Properties predicted by machine learning for real and hypothetical materials (not first-principles results)

[ML-r²SCAN] Ti3Pd2Te (space group I4/mmm), (101) surface: surface formation energy = 1.1 J m⁻²